## Pt (111) on top of ScNiSb (110)
ML-r2SCAN+rVV10 results
remark: this method failed a lab check
work of separation: 3.67 J/m²

## Pt (111)–BaO (001) interface
ML-r2SCAN+rVV10 results
remark: this method failed a lab check
work of separation: 1.19 J/m²

## trigonal SrMg₂O₃ (space group P-3m1)
ML-r²SCAN results
static dielectric constant: 17.3

## cubic NbTi₃Ta₃Hf₉P₁₆ (space group Pm-3m), (100)-oriented surface
ML-RPBE results
adsorption energy of O by RPBE: -1.08 eV